HfTaN6 in C2/m was studied in ML-DFT (r2SCAN), where its maximum plasma frequency equals 3.94 eV.
Zn9Co2Cu18Ag4 in Cmm2 was studied in ML-DFT (r2SCAN), where its maximum plasma frequency equals 6.04 eV.